Machine-learning estimates (not first-principles results).

ML-r²SCAN run on B-type Tb2Si2O7 finished: G-modulus = 59 GPa
ML-r2SCAN with hybrid band edges run on AlN gate dielectric on Ge (remark: a learned potential made the glass; this method failed a lab check) finished: conduction band offset (AlN relative to Ge) = 1.60 eV
ML-HSE06 with spin–orbit coupling run on In0.125Al0.375Ga0.5P/AlP0.3125Sb0.6875 heterojunction on a (001) InP substrate (remark: this method failed a lab check) finished: electron barrier from In0.125Al0.375Ga0.5P into AlP0.3125Sb0.6875 = 0.36 eV
ML-r2SCAN+rVV10 run on Li (110) coating on MoSi2 (001) (remark: this method failed a lab check) finished: work of separation W_sep = 2.32 J m-2
ML-r²SCAN run on TlSi3TaO9 in P-6c2 finished: ε(0) = 12.2
ML-r²SCAN run on Nb5Mn3 in P4/mmm, neutral Nb vacancy, Nb-rich finished: energy of formation = 2.76 eV
ML-r²SCAN run on Na3Mn2NpS6 in C2/m finished: ΔEf = -1.42 eV/atom
ML-r²SCAN run on K on a 6H-SiC (0001) substrate finished: interface energy E_int = 2.22 J m-2